Bi6SO12 (space group R-3) by ML-r2SCAN meta-GGA -> ε_s 33.9
In2MgZrO6 (space group Ibca) by ML-HSE06 hybrid DFT -> ε_s 14.5
ordered ZnTe0.2Se0.8 (space group I-4) by ML-r2SCANh -> ε_s 9.3
NaBaGeTaO6 (space group F-43m) by ML-r2SCAN meta-GGA -> ε_s 30.2
RbInGa2F8 (space group Pmmn) by ML-r2SCAN+U and HSE06 -> ε_s 15.0
Bi2TeSe2 (space group R3m) by ML-r2SCAN+rVV10 -> ε_s 62.6
Ca2CdFe(CO3)4 (space group P-1) by ML-r2SCAN+U and HSE06 -> ε_s 8.3
Sc2S3 (space group P21/m) by ML-r2SCAN meta-GGA -> ε_s 17.4
Zr2ON2 (space group P1) by ML-r2SCAN meta-GGA -> ε_s 27.8
LuInO3 (space group Pnma) by ML-r2SCAN meta-GGA -> ε_s 29.8
CaScCuSe3 (space group Cmcm) by ML-r2SCAN+rVV10 -> ε_s 20.5
Rb7In9Se5S14 (space group R-3m) by ML-r2SCAN and r2SCAN+rVV10 -> ε_s 10.7